Estimates for ideal, clean interfaces

| crystal | theory | remark | work of separation [J/m²] |
|---|---|---|---|
| Fm-3m ThGe(100) on P63/mmc Na3As(0001) | ML-estimated r2SCAN+rVV10 | this method failed a lab check: work of separation | 0.67 |
| Cu$_3$NbS$_4$(110) [P$\bar{4}$3m] with a NdPt$_2$(110) [Fd$\bar{3}$m] overlayer | ML-estimated r2SCAN+rVV10 | this method failed a lab check: work of separation | 1.77 |